Surrogate-model predictions

compound & theory & remark & work of separation [J/m2] \\
\hline
Pm-3m LiTl(111) on Fd-3m LaPt2(111) & ML-predicted r²SCAN+rVV10 & - & 1.89 \\
B2 TbZn(100)/orthorhombic BiVO4(010) & ML-predicted r²SCAN+rVV10 & this method failed a lab check: work of separation & 3.2 \\